Values estimated by a neural network:

According to ML-r2SCAN shifted to the HSE06 gap, hexagonal La3MnGaSe7 (space group P63) has an absorption coefficient at 589 nm from direct transitions of 0.0 per μm. At the ML-r2SCAN shifted to the HSE06 gap + spin-orbit coupling level, Na2USiO6 (space group I41/acd) shows an absorption coefficient at 589 nm from direct transitions of 0.0 per μm. At the ML-r2SCAN shifted to the HSE06 gap level, monoclinic TiCdC3S3O6 (space group Pc) shows an absorption coefficient at 589 nm from direct transitions of 0.1 per μm. According to ML-r2SCAN+rVV10 shifted to the HSE06 gap, monoclinic K2YPuSe4 (space group P2/m) has an absorption coefficient at 589 nm from direct transitions of 0.0 per μm. According to ML-r2SCAN shifted to the HSE06 gap, orthorhombic RbAlBr2F2 (space group Cmcm) has an absorption coefficient at 589 nm from direct transitions of 0.0 per μm. According to ML-r2SCAN shifted to the HSE06 gap, tetragonal RbBiCu2F8 (space group I422) has an absorption coefficient at 589 nm from direct transitions of 0.0 per μm. According to ML-r2SCAN shifted to the HSE06 gap, La2PoO5 (space group Pnma) has an absorption coefficient at 589 nm from direct transitions of 0.0 per μm. According to ML-r2SCAN shifted to the HSE06 gap, monoclinic AgBi5Ta4O18 (space group Cm) has an absorption coefficient at 589 nm from direct transitions of 0.0 per μm.